Estimated by a model fitted to DFT

Crystal & Method & Remark & Result \\
\hline
monoclinic CuAl(10$\bar{1}$)/WC-type ZrTe(11$\bar{2}$0) & ML-r2SCAN+rVV10 & - & separation work 1.94 J/m^2 \\
body-centered cubic Nb(110)/orthorhombic Cu$_{2}$GeTe$_{3}$(121) & ML-r2SCAN+rVV10 & - & separation work 2.65 J/m^2 \\
cubic GaSb(111)B/orthorhombic ThSe$_{2}$(001) & ML-r2SCAN+rVV10 & - & separation work 0.97 J/m^2 \\
I4/mmm Ba2ZnN2(001) on P-421m BaTe3(001) & ML-r2SCAN+rVV10 & - & separation work 0.64 J/m^2 \\
B1 TbTe(100)/tetragonal Ba$_{2}$HfS$_{4}$(001) & ML-r2SCAN+rVV10 & this method failed a lab check: work of separation & separation work 0.5 J/m^2 \\
orthorhombic SrHfO$_{3}$(001)/monoclinic XeF$_{4}$(10$\bar{2}$) & ML-r2SCAN+rVV10 & - & separation work 2.62 J/m^2 \\
cubic LaSe(100)/orthorhombic Na$_{2}$PtO$_{2}$(010) & ML-r2SCAN+rVV10 & this method failed a lab check: work of separation & separation work 1.06 J/m^2 \\
P63/mmc Ti2GaN(10-11) on P63/mmc Mg(0001) & ML-r2SCAN+rVV10 & - & separation work 1.88 J/m^2 \\
orthorhombic Cu$_{2}$SnTe$_{3}$(010)/cubic CaO(100) & ML-r2SCAN+rVV10 & this method failed a lab check: work of separation & separation work 0.37 J/m^2 \\
Mn5Si3-type Y$_{5}$Si$_{3}$(10$\bar{1}$0)/tetragonal LaOBr(001) & ML-r2SCAN+rVV10 & this method failed a lab check: work of separation & separation work 0.64 J/m^2 \\
rhombohedral BiAlO$_{3}$(11$\bar{2}$0)/cubic ScAuSn(110) & ML-r2SCAN+rVV10 & - & separation work 2.22 J/m^2 \\
B1 TbTe(100)/chalcopyrite-type ZnSnSb$_{2}$(100) & ML-r2SCAN+rVV10 & this method failed a lab check: work of separation & separation work 0.84 J/m^2 \\
α-Tl(10$\bar{1}$1)/hexagonal CaAgAs(0001) & ML-r2SCAN+rVV10 & this method failed a lab check: work of separation & separation work 0.78 J/m^2 \\
cubic Mo$_{3}$Ge(100)/anti-K2NiF4-type Ca$_{4}$Bi$_{2}$O(001) & ML-r2SCAN+rVV10 & this method failed a lab check: work of separation & separation work 1.71 J/m^2 \\
Fd-3m HfMo2(100) on I-4 Cu2ZnSnS4(100) & ML-r2SCAN+rVV10 & this method failed a lab check: work of separation & separation work 3.88 J/m^2 \\
hexagonal Ru(10$\bar{1}$1)/tetragonal NbP(101) & ML-r2SCAN+rVV10 & - & separation work 4.88 J/m^2 \\
P4/mmm TiAl(110) on F-43m AlP(100) & ML-r2SCAN+rVV10 & this method failed a lab check: work of separation & separation work 2.4 J/m^2 \\
hexagonal Ru(10$\bar{1}$1)/tetragonal ZrSiSe(001) & ML-r2SCAN+rVV10 & - & separation work 1.97 J/m^2 \\
AgMg(110)/LaInO$_{3}$(100) interface & ML-r2SCAN+rVV10 & this method failed a lab check: a work of adhesion's change between two substrates & ideal work of separation (W$_{sep}$) 1.64 J/m^2 \\
FeSi-type PdGa(100)/body-centered cubic Li(100) & ML-r2SCAN+rVV10 & - & separation work 2.06 J/m^2 \\
Fm-3m Au(111) on Pnma CaSnO3(001) & ML-r2SCAN+rVV10 & this method failed a lab check: work of separation & separation work 1 J/m^2 \\
hexagonal Sr(0001)/monoclinic LuNbO$_{4}$(010) & ML-r2SCAN+rVV10 & this method failed a lab check: work of separation & separation work 0.93 J/m^2 \\
orthorhombic Cu$_{3}$Ge(100)/cubic ZnSe(110) & ML-r2SCAN+rVV10 & this method failed a lab check: work of separation & separation work 0.66 J/m^2 \\
tetragonal CoSn$_{2}$(110)/tetragonal MoSi$_{2}$(001) & ML-r2SCAN+rVV10 & - & separation work 2.39 J/m^2 \\